| Compound | Space group | Theory | Im ε_inter at ħω = 1.25 eV |
|---|---|---|---|
| yttrium platinum silicide (YPt6Si4) | P-6m2 | ML-r2SCAN | 22.7 |
| intermetallic LaCuNi2 | R-3m | ML-r2SCAN | 27.5 |
| manganese palladium sulfide (Mn2Pd3S6) | Im-3m | ML-r2SCAN | 9.9 |
| LaSrCu10 | Pmmm | ML-r2SCAN | 20.6 |
| tantalum titanium germanide (TaTi14Ge) | Imma | ML-r2SCAN | 37.5 |
| MgZn8InCu5Pd5 | R-3m | ML-r2SCAN | 13.1 |
| Ti6Zn15Ga6SiGe5 | I4/mmm | ML-r2SCAN | 34.1 |
| La6MnBi2 | P-62m | ML-r²SCAN+rVV10 | 27.1 |
| intermetallic Sc2TcPd | Fm-3m | ML-r2SCAN | 26.0 |
| intermetallic Mg3Er2Au | P4/mmm | ML-r2SCAN | 27.9 |
| MgAl8ZnCuAu | P4/mmm | ML-r2SCAN | 23.3 |
| Cu3Ni2Hg3Mo18Pd4 | Cm | ML-r2SCAN | 50.3 |
| intermetallic La2Au5Sn3 | P-4m2 | ML-r2SCAN | 26.4 |
| La4SbS3 | I4/mmm | ML-r²SCAN+rVV10 | 1.57 |
| Ba3YSb2O9 | P-3m1 | ML-r2SCAN | 0.312 |
| calcium yttrium copper oxide (Ca3YCu2O8) | Amm2 | ML-r2SCAN | 5.42 |
| scandium zirconium molybdenum carbide (ScZrMo2C3) | Cm | ML-r2SCAN | 24.6 |
| Ta10Ge3Sb3 | P-62m | ML-r2SCAN | 29.7 |
| NbAl2FeIr14N | P4/mmm | ML-r2SCAN | 49.1 |
| ordered YPd2Sb1.5As0.5 | R3 | ML-r2SCAN | 22.2 |
| silver gallium germanide (Ag4GaGe) | Imma | ML-r2SCAN | 36.2 |
| intermetallic TiGaIr2Au6 | C2/c | ML-r2SCAN | 35.9 |
| intermetallic Sr2MgGa3 | Fmmm | ML-r2SCAN | 25.5 |
| strontium silver indium germanide (Sr2Ag3In4Ge) | P-4m2 | ML-r2SCAN | 22.7 |
| intermetallic Ca15Al12TcAg3 | Cm | ML-r2SCAN | 28.5 |
| intermetallic Mg2RhAl6 | P-3m1 | ML-r2SCAN | 43.4 |
| intermetallic Mn6PbSn | P-6m2 | ML-r2SCAN | 26.0 |
| Sn3Bi11As4Pt3S6 | C2/m | ML-r2SCAN | 20.5 |
| Mg2CoPd | P4/mmm | ML-r2SCAN | 30.0 |
| intermetallic ThCrCo5Rh | P6/mmm | ML-r2SCAN | 40.1 |
| Pt3Cu4Au | I4/mmm | ML-r2SCAN | 32.1 |
| hafnium tin boride (Hf3Sn2B3) | Imma | ML-r2SCAN | 25.9 |